Approximate values from a learned model for possibly hypothetical materials.

compound; symmetry; case; functional; remark; result
Ni3Pt4Sb; R-3; -; ML-r2SCAN; -; predicted band gap 0.0 eV
amorphous Si–Al–O–N (23.2 at.% Si, 13.6 at.% Al, 56.3 at.% O and 7 at.% N); -; -; ML-HSE06; a learned potential made the glass; predicted gap with tail states 5.0 eV
trigonal Fe3 Mn1 N5; P3m1; (0001) facet; an ML model of the study of adsorption in HSE06+D4 (starting from r²SCAN's structures); -; adsorption energy of OH by HSE06+D4 0.3 eV
W3Au on amorphous HfO2; -; -; ML-r2SCAN; a learned potential made the glass; unrelaxed work of separation 1.9 J/m²
rhombohedral Li1 Mg1 O4 V1; R3̄; (213̄1) facet; ML-r2SCAN; -; ionization potential 6.8 eV
triclinic Ba4 Cl4 F2 O3 Sn2; P1̄; -; ML-r²SCAN+rVV10; -; predicted band gap 3.3 eV
Cd(101̄0)/ML ZrNCl; -; -; ML-r²SCAN+rVV10; -; unrelaxed work of separation 0.3 J/m²
Ca6NbV21Zn7; P-3m1; -; ML-r2SCAN; -; bulk modulus 71 GPa